Surrogate-model predictions

Task: estimate the ML-predicted HSE06 result for N in place of one O atom next to a Cu_i interstitial in polar orthorhombic HfO2 (Pca21) (remark: shallow levels aren't counted).
Answer: thermodynamic +5/+3 level above the valence band 1.23 eV